compound & space group & theory & electronic permittivity \\
\hline
BiCo4O8 & C2/m & ML-r2SCAN+U and HSE06 & 6.5 \\